Q: What does ML-r²SCAN give for B2 In1 Mo2 (space group Pnnm)?
A: The interband ε2 (1.5 eV) is 19.5.

Q: What does ML-r²SCAN give for Al1 Au6 Zn2 (space group C2/m)?
A: The interband ε2 (1.5 eV) is 19.7.

Q: What does ML-r2SCAN+rVV10 give for Al1 Ba2 Se5 Sn1 (space group Cmc21)?
A: The interband ε2 (1.5 eV) is 1.73.

Task: estimate the ML-r2SCAN+rVV10 result for La2 O3 Pd2 Sb1 Sn10 (space group R3m).
Answer: interband ε2 (1.5 eV) 25.2

Task: estimate the ML-r²SCAN result for Be22 Re1 (space group Fd-3m).
Answer: interband ε2 (1.5 eV) 25.6

Task: estimate the ML-r²SCAN result for Cu1 La1 Si4 (space group C2/m).
Answer: interband ε2 (1.5 eV) 27.1

Q: What does ML-r²SCAN give for LiSc2O (space group R-3m)?
A: The interband ε2 (1.5 eV) is 15.4.

Task: estimate the ML-r²SCAN result for Co1 La1 Pt1 (space group Cmcm).
Answer: interband ε2 (1.5 eV) 25.4

Task: estimate the ML-r²SCAN result for Au2 In5 Pd4 Ti1 (space group Immm).
Answer: interband ε2 (1.5 eV) 33.2

Q: What does ML-r2SCAN+rVV10 give for Ac4 Pd1 Pt3 Sr2 (space group P-4m2)?
A: The interband ε2 (1.5 eV) is 19.0.

Task: estimate the ML-r²SCAN result for TiLuSn (space group P63/mmc).
Answer: interband ε2 (1.5 eV) 21.2

Task: estimate the ML-r²SCAN result for Mg3 Ru2 Sn3 Ti3 Zr2 (space group Pc).
Answer: interband ε2 (1.5 eV) 26.9

Task: estimate the ML-r²SCAN result for Ta3Zr8In (space group P4/mmm).
Answer: interband ε2 (1.5 eV) 26.7

Q: What does ML-r²SCAN give for Ga4 Y3 (space group Cmcm)?
A: The interband ε2 (1.5 eV) is 21.3.

Q: What does ML-r²SCAN give for Co1 Ge2 In8 Th1 Zn1 (space group Immm)?
A: The interband ε2 (1.5 eV) is 45.1.

Q: What does ML-r²SCAN give for La5MgPtW (space group P63/mmc)?
A: The interband ε2 (1.5 eV) is 28.4.

Task: estimate the ML-r²SCAN result for Re1 Si12 W5 (space group Cmmm).
Answer: interband ε2 (1.5 eV) 6.6

Task: estimate the ML-r2SCAN+rVV10 result for Ba1 La1 Pd2 Sb2 (space group P-3m1).
Answer: interband ε2 (1.5 eV) 11.9

Q: What does ML-r²SCAN give for Al4 Co3 V1 (space group Fm-3m)?
A: The interband ε2 (1.5 eV) is 24.2.

Q: What does ML-r²SCAN give for Au3VCo4 (space group Pmmn)?
A: The interband ε2 (1.5 eV) is 40.3.

Q: What does ML-r²SCAN give for B1 N1 Rh1 Y1 (space group P4/nmm)?
A: The interband ε2 (1.5 eV) is 11.9.

Task: estimate the ML-r²SCAN result for Bi10 Ni2 S1 Sb2 Se9 (space group C2/m).
Answer: interband ε2 (1.5 eV) 25.0

Q: What does ML-r²SCAN give for Rh5 Ta1 (space group Cmmm)?
A: The interband ε2 (1.5 eV) is 47.9.

Q: What does ML-r²SCAN give for Ga1 Ni6 Zn1 (space group C2/m)?
A: The interband ε2 (1.5 eV) is 29.1.

Q: What does ML-r²SCAN give for Ca2 Ga1 Ge3 Pt4 (space group P-4m2)?
A: The interband ε2 (1.5 eV) is 20.3.

Q: What does ML-r²SCAN give for Pd4 Ti3 Zn2 (space group C2/m)?
A: The interband ε2 (1.5 eV) is 27.0.

Q: What does ML-r2SCAN+rVV10 give for Ag1 Hf1 In10 Rb1 S1 Te4 (space group Cmcm)?
A: The interband ε2 (1.5 eV) is 23.8.

Q: What does ML-r²SCAN give for Ca3 Ir8 Rh4 Sn9 (space group R-3)?
A: The interband ε2 (1.5 eV) is 24.8.

Q: What does ML-r²SCAN give for C1 Ta1 Ti3 (space group C2/m)?
A: The interband ε2 (1.5 eV) is 25.5.

Task: estimate the ML-r²SCAN result for Ba1 Co1 Ga6 (space group P4/mmm).
Answer: interband ε2 (1.5 eV) 21.9

Q: What does ML-r²SCAN give for Cu1 Po1 (space group C2/m)?
A: The interband ε2 (1.5 eV) is 10.1.

Task: estimate the ML-r²SCAN result for Nb10AgRh8Au (space group P4/mmm).
Answer: interband ε2 (1.5 eV) 31.1